Ni2In/6H-SiC(000-1) by ML-r²SCAN with HSE06 band edges (remark: this method failed a lab check) -> electron barrier 1.16 eV
R-3c GaF3(10-14) on P63/mmc MoSe2(0001), fit 2 by ML-r²SCAN+rVV10 with HSE06 band edges -> valence offset (film less substrate) -6.61 eV